Rough figures, taken from calculations and perturbed at random

approximate HSE06 run on Al2O3, interstitial Cu atom in charge state +2, corundum, unpaired electrons: 1 finished: long-range migration barrier (in all three dimensions) = 1.73 eV